A fitted model's guesses

ML-r2SCAN with HSE06 band edges gives a substitutional N impurity at the O site in GeO₈Ti₃ [#115] (in the growth limit that most favours this defect) (remark: further charges may be stable) a formation energy with the Fermi level at midgap of 2.7 eV.